Machine-learning estimates, not calculations

3C-Ag (100)/triclinic Fe3Al2Si3 (001) stack
functional: ML-predicted r2SCAN+rVV10
remark: this method failed a lab check: work of separation
work of separation W_sep: 2.27 J/m^2

cubic ZrC (100)/face-centered cubic Pd (111) stack
functional: ML-predicted r2SCAN+rVV10
work of separation W_sep: 3.2 J/m^2

B2 TbZn (110)/hexagonal TiB2 (10-11) stack
functional: ML-predicted r2SCAN+rVV10
work of separation W_sep: 2.93 J/m^2

trigonal BiPO4 (10-10)/orthorhombic Ag2GeS3 (100) stack
functional: ML-predicted r2SCAN+rVV10
work of separation W_sep: 0.4 J/m^2

face-centered cubic Al (110)/cubic SrTl (110) stack
functional: ML-predicted r2SCAN+rVV10
work of separation W_sep: 1.71 J/m^2

hexagonal Nb4AlC3 (0001)/hexagonal SrPd5 (10-10) stack
functional: ML-predicted r2SCAN+rVV10
work of separation W_sep: 4.56 J/m^2

tetragonal WSi2 (101)/tetragonal Pd4S (110) stack
functional: ML-predicted r2SCAN+rVV10
work of separation W_sep: 4.03 J/m^2

SiO2 (101) [I-42d]/cuprite Cu2O (110) stack
functional: ML-predicted r2SCAN+rVV10
work of separation W_sep: 1.71 J/m^2

Ag (001) on ScN (001) (rock salt type)
functional: ML-predicted r2SCAN+rVV10
remark: this method failed its lab check
work of separation W_sep: 1.04 J/m^2

orthorhombic Cu2GeTe3 (101)/monoclinic Ga2S3 (010) stack
functional: ML-predicted r2SCAN+rVV10
remark: this method failed a lab check: work of separation
work of separation W_sep: 0.51 J/m^2

P63/mmc PtSn(10-10) on Fm-3m BaO(100)
functional: ML-predicted r2SCAN+rVV10
remark: this method failed a lab check: work of separation
work of separation W_sep: 0.84 J/m^2

orthorhombic Ca3SiO (001)/tetragonal AlGaAs2 (100) [zincblende (110)] stack
functional: ML-predicted r2SCAN+rVV10
work of separation W_sep: 1.34 J/m^2

fcc Cu (100)/orthorhombic IrGe (011) stack
functional: ML-predicted r2SCAN+rVV10
work of separation W_sep: 2.74 J/m^2

Pm-3m LuMg(100) on I-42d AgInSe2(101)
functional: ML-predicted r2SCAN+rVV10
remark: this method failed a lab check: work of separation
work of separation W_sep: 3.22 J/m^2

SnSe (010) [Cmcm]/cubic Si (100) stack
functional: ML-predicted r2SCAN+rVV10
work of separation W_sep: 1.04 J/m^2

hexagonal CaAgP (0001)/tetragonal PdSe (100) stack
functional: ML-predicted r2SCAN+rVV10
work of separation W_sep: 1.6 J/m^2

tetragonal Ti5Si4 (001)/cubic RbBr (110) stack
functional: ML-predicted r2SCAN+rVV10
remark: this method failed a lab check: work of separation
work of separation W_sep: 0.62 J/m^2

A15 Nb3Au (100)/cubic YIr2 (110) stack
functional: ML-predicted r2SCAN+rVV10
work of separation W_sep: 4.8 J/m^2

orthorhombic Pt2Ge3 (001)/cubic CuBr (110) stack
functional: ML-predicted r2SCAN+rVV10
remark: this method failed a lab check: work of separation
work of separation W_sep: 0.69 J/m^2

cubic HfO2 (111)/tetragonal MgF2 (100) stack
functional: ML-predicted r2SCAN+rVV10
work of separation W_sep: 1.31 J/m^2

triclinic CaGe2O5 (010)/tetragonal SnO (001) stack
functional: ML-predicted r2SCAN+rVV10
work of separation W_sep: 0.41 J/m^2

cubic HoTl (110)/cubic Ba3SnO (110) stack
functional: ML-predicted r2SCAN+rVV10
work of separation W_sep: 1.07 J/m^2

orthorhombic CoGe2 (110)/tetragonal Mo3B2 (100) stack
functional: ML-predicted r2SCAN+rVV10
work of separation W_sep: 4.85 J/m^2

tetragonal V8N (110)/Mn5Si3-type Ti5Si3 (10-10) stack
functional: ML-predicted r2SCAN+rVV10
work of separation W_sep: 4.46 J/m^2